Surrogate-model predictions for possibly hypothetical materials

formula, symmetry, system, theory, valence band maximum below the vacuum level [eV]
Ti2ZrO6, P-31m, (10-12) surface plane, ML-r2SCAN+U+rVV10, 7.46
Cd4Te3S, R3m, (11-20) surface plane, ML-r²SCAN, 5.65
RaFeLuO4, Pca2_1, (010) surface plane, ML-r²SCAN, 4.01
SnSeO4, C2, (10-1) surface plane, ML-r²SCAN, 7.23
Zr8O13, R-3, (11-23) surface, ML-r2SCAN+rVV10, 3.46
Sr3ScInSb4, C2, (210) surface, ML-r2SCAN+D4, 4.00
AuCl, I4_1/amd, (001) surface plane, ML-r2SCAN+rVV10, 5.95
Li2CaSnF8, I-4, (102) surface plane, ML-r2SCAN+D4, 8.81